Approximate values from a learned model for known or invented materials (not first-principles results):

We ran ML-r²SCAN+U on a neutral O vacancy in Ca2ZrNb8Cu2O23 (space group P-3) (O-rich) and found that its formation energy is 5.27 eV. We ran ML-DFT-r2SCAN on a neutral vacancy on the platinum sublattice (V_Pt) in hexagonal Ba3Pt4Pd11 (space group P-62m, hexagonal) (platinum-rich environment) and found that its formation energy is 0.73 eV.